Output of a DFT surrogate for materials that may not exist:

- barium zirconium sulfide Ba2ZrS4 [P2_1/m, #11]: ML-DD-r2SCANH with spin-orbit coupling estimated band gap 4.20 eV
- ThMg2SnGe6O18 [P-1, #2]: ML-HSE06 estimated band gap 4.67 eV
- K2PbV2O7 [R-3m]: ML-HSE06 estimated band gap 4.45 eV
- rubidium potassium palladium chloride RbKPdCl4 [Pmmm, #47]: ML-HSE06 estimated band gap 3.10 eV
- BaSc2CdSiS7 [Ama2]: ML-HSE06 estimated band gap 2.99 eV
- LiBe2BO4 [Pmn2_1, #31]: ML-GW (G0W0@r2SCAN) estimated band gap 11.11 eV
- lithium cerium uranium selenide Li3CeU2Se6 [C2/m, #12]: ML-G0W0 with spin-orbit coupling estimated band gap 0.60 eV
- KFrPbBr4 [I4mm]: ML-HSE06 estimated band gap 2.84 eV
- Li8ZrTi3Be4O16 [C2/c]: ML-HSE06 estimated band gap 4.66 eV
- InGaSbAs [R3m, #160]: ML-HSE06 estimated band gap 0.04 eV
- NbTcSe8F4 [Pm-3n, #223]: ML-HSE06 estimated band gap 1.59 eV
- nickel molybdenum nitride NiMoN2 [I-42d, #122]: ML-HSE06 estimated band gap 0.14 eV
- Ba2MgZn3Sn4 intermetallic [P-4m2, #115]: ML-HSE06 estimated band gap 0.00 eV
- TlCa23Zr3TaO32 [Fmm2, #42]: ML-GW (G0W0@r2SCAN) estimated band gap 4.09 eV
- YIn2O3F3 [P-1, #2]: ML-G0W0 with spin-orbit coupling estimated band gap 4.55 eV
- calcium magnesium silicide CaMg3Si2 [P2/m, #10]: ML-HSE06 estimated band gap 0.00 eV